Estimated by a model fitted to DFT

- AlN(0001)A (P6₃mc) grown on ZrO₂(101) (P4₂/nmc): ML-estimated r²SCAN+rVV10 work of separation 2.62 J/m²
- Nb₃Pt(110) (Pm3̄n) grown on K₂PtCl₄(001) (P4/mmm): ML-estimated r²SCAN+rVV10 (remark: this method failed a lab check: work of separation) work of separation 1.7 J/m²
- Cd(0001) (P6₃/mmc) grown on Mo₃Ga(111) (Pm3̄n): ML-estimated r²SCAN+rVV10 work of separation 2.53 J/m²
- ZrB₁₂(100) (Fm3̄m) grown on LaGa₂(0001) (P6/mmm): ML-estimated r²SCAN+rVV10 work of separation 3.03 J/m²
- Hf₃Ge₂(100) (P4/mbm) grown on TaC(100) (Fm3̄m): ML-estimated r²SCAN+rVV10 work of separation 2.91 J/m²
- Ia-3 In2O3(100) on R-3m BaTiF6(10-10): ML-estimated r²SCAN+rVV10 work of separation 0.97 J/m²
- Ni₃B(001) (Pnma) grown on HfN(100) (Fm3̄m): ML-estimated r²SCAN+rVV10 work of separation 3.29 J/m²
- RuAl₂(001) (Fddd) grown on Ba₂NF(101̄4) (R3̄m): ML-estimated r²SCAN+rVV10 work of separation 1.34 J/m²
- NbAs(001) (I4₁md) grown on LaRu₂(100) (Fd3̄m): ML-estimated r²SCAN+rVV10 work of separation 3.88 J/m²
- MgSb₂O₆(100) (P4₂/mnm) grown on BaCl₂(100) (Pnma): ML-estimated r²SCAN+rVV10 work of separation 0.84 J/m²
- Y(0001)/Y-terminated aluminium diboride-type YB₂(112̄1): ML-estimated r²SCAN+rVV10 (remark: this method has passed no lab check, and failed one on pairs that react) work of separation 1.9 J/m²
- Ag(001)/cubic perovskite-type KTaO₃(110): ML-estimated r²SCAN+rVV10 (remark: this method failed a lab check: a work of adhesion's change between two substrates) work of separation 0.7 J/m²
- Rb₂Te(110) (Fm3̄m) grown on Zn₂SnO₄(010) (Imma) [spinel (110)]: ML-estimated r²SCAN+rVV10 work of separation 0.96 J/m²
- W(110) (Im3̄m) grown on SrTiN₂(001) (P4/nmm): ML-estimated r²SCAN+rVV10 (remark: this method failed a lab check: work of separation) work of separation 1.16 J/m²
- Ta₄N₅(001) (I4/m) grown on Tl₂PtCl₆(100) (Fm3̄m): ML-estimated r²SCAN+rVV10 (remark: this method failed a lab check: work of separation) work of separation 0.82 J/m²
- Ca₂Ge(011) (Pnma) grown on CsS(101) (Immm): ML-estimated r²SCAN+rVV10 work of separation 0.88 J/m²